Task: estimate the ML-r2SCAN+U, with HSE06's ε∞ result for ordered Cd0.2Zn0.8O (space group Cc).
Answer: static relative permittivity 9.4

Q: What does ML-DFT-r2SCAN give for a (10-14)-oriented KCeTe2 surface (space group R-3m)?
A: The ionization energy is 4.04 eV.

Q: What does ML-HSE06 with spin–orbit coupling give for the GaAs0.9375P0.0625/GaAs interface (substrate: Ge(110)) (remark: this method failed a lab check)?
A: The E_v(GaAs0.9375P0.0625) - E_v(GaAs) is -0.03 eV.

Q: What does ML-r2SCAN+rVV10 give for a Co(0001)/Mo5Si3(101) (W5Si3 type) stack (remark: this method failed a lab check)?
A: The work of separation is 4.25 J/m².

Task: estimate the ML-DFT-r2SCAN result for the (103) surface of AgMn2AsTe4 (space group I-42m).
Answer: WF 5.20 eV

Q: What does ML-HSE06 with spin–orbit coupling give for the ZnO/Mg0.25Zn0.75O interface (substrate: GaN(10−10)) (remark: this method failed a lab check)?
A: The E_v(ZnO) - E_v(Mg0.25Zn0.75O) is 0.22 eV.

Task: estimate the ML-DFT-HSE06 result for Sr19.1La8.9Sc7.6Si6.8O57.5 glass (remark: a learned potential made the glass).
Answer: estimated band gap (tail states included) 4.76 eV

Task: estimate the ML-r2SCAN+rVV10 result for TlLiSn2Cl6 (space group R3).
Answer: estimated bandgap 3.60 eV

Q: What does ML-DFT-r2SCAN give for the (101) surface of Zr3PSe3 (space group P21/m)?
A: The specific surface energy is 0.56 J/m².

Task: estimate the ML-r2SCAN+rVV10 result for monolayer HfS2 on PtTe.
Answer: energy per unit area to separate the interface into unrelaxed slabs 0.28 J/m²

Task: estimate the ML-DFT-r2SCAN result for Hg3AsS4Br (space group P63mc) (remark: without LO-TO splitting).
Answer: maximum zone-center phonon frequency (no LO-TO splitting) 378 1/cm

Q: What does ML-r2SCAN+rVV10 give for 1L-GaSe contacted by Td-WTe2?
A: The energy per unit area to separate the interface into unrelaxed slabs is 0.23 J/m².

Q: What does ML-DFT-r2SCAN give for Hf5Pb3Ir (space group P63/mcm)?
A: The estimated bandgap is 0.00 eV.

Task: estimate the ML-r2SCAN+U result for a (10-2)-oriented Sr2Mn3MoO7 surface (space group P1) (from the bulk band edges).
Answer: ionization energy 3.55 eV

Q: What does ML-r2SCAN+rVV10 give for 1L-phosphorene contacted by Mo(100)?
A: The energy per unit area to separate the interface into unrelaxed slabs is 6.31 J/m².

Task: estimate the ML-r2SCAN+D3 result for GaAsSbS glass (atomic ratio Ga:As:Sb:S = 11:22:16:51) (remark: a learned potential made the glass).
Answer: estimated gap without tail states 1.69 eV